Estimated by a model fitted to DFT

Task: estimate the ML-predicted r2SCAN+rVV10 result for C2/m CoGe(001) on R-3m CuInO2(11-20) (remark: this method failed a lab check: work of separation).
Answer: work of separation 1.85 J/m²

Task: estimate the ML-predicted r2SCAN+rVV10 result for La (111) deposited on Ni2Si (100) (remark: this method has passed no lab check, and failed one on pairs that react).
Answer: work of separation 3.19 J/m²

Q: What does ML-predicted r2SCAN+rVV10 give for Pm-3m TbZn(100) on Fm-3m Al(100)?
A: The work of separation is 2.48 J/m².

Task: estimate the ML-predicted r2SCAN+rVV10 result for Cd (0001) deposited on MgGa2O4 (001) (remark: this method failed a lab check: a work of adhesion's change between two substrates).
Answer: work of separation 0.47 J/m²